- S₆ScSr₂U (space group P2₁2₁2), neutral V_S defect, μ_S at the S-rich limit: ML-r2SCAN energy of formation 2.63 eV
- Al₄Hf₃Ti₂ (space group C2/m), neutral V_Hf defect, μ_Hf at the Hf-rich limit: ML-r2SCAN energy of formation 2.90 eV
- CNb (space group P6₃/mmc), neutral V_C defect, μ_C at the C-rich limit: ML-r2SCAN energy of formation 0.54 eV
- Mg3Ag6Ga (space group P21/m), neutral Ag vacancy, Ag-rich: ML-r2SCAN energy of formation 0.44 eV
- CsBa3Sr4Ir4Nb4O24 (space group P-43m), neutral O vacancy, O-rich: ML-r2SCAN energy of formation 4.26 eV
- FrN₃O₁₁U (space group R-3c), neutral V_N defect, μ_N at the N-rich limit: ML-r2SCAN energy of formation 2.77 eV
- ScAgGa2 (space group Pnma), neutral Ag vacancy, Ag-rich: ML-r2SCAN energy of formation 0.75 eV
- BiDyO₃ (space group Pnma), neutral V_Bi defect, μ_Bi at the Bi-rich limit: ML-r2SCAN energy of formation 5.40 eV
- Fe₈InZr₃ (space group R3m), neutral V_Fe defect, μ_Fe at the Fe-rich limit: ML-r2SCAN energy of formation 2.02 eV
- ordered AgInSe₁.₅S₀.₅ (space group C2), neutral V_S defect, μ_S at the S-rich limit: ML-HSE06+D3 energy of formation 2.15 eV
- C₆H₅BKN₃ (space group P-1), neutral V_B defect, μ_B at the B-rich limit: ML-r²SCAN+rVV10 energy of formation 3.94 eV
- Ru₂Sb₂Y (space group I4/mmm), neutral V_Ru defect, μ_Ru at the Ru-rich limit: ML-r²SCAN+rVV10 energy of formation -0.08 eV
- O₁₄Sb₄Tl₃Zn (space group R-3m), neutral V_O defect, μ_O at the O-rich limit: ML-r2SCAN energy of formation 0.72 eV
- In₅NdS (space group P4/mmm), neutral V_Nd defect, μ_Nd at the Nd-rich limit: ML-r2SCAN energy of formation 2.78 eV
- N₃ScTiZn (space group P3₁12), neutral V_N defect, μ_N at the N-rich limit: ML-r2SCAN energy of formation 1.96 eV
- Sr3LaAl2Ge2O12 (space group P-4m2), neutral O vacancy, O-rich: ML-r2SCAN energy of formation -0.09 eV